Estimates from a network trained on simulations for possibly hypothetical materials (not calculations)

| Formula | Symmetry | System | Method | Ionisation energy [eV] |
|---|---|---|---|---|
| Na2Ge2O3 | I213 | (100) surface, from the bulk band edges | ML-HSE06 | 3.58 |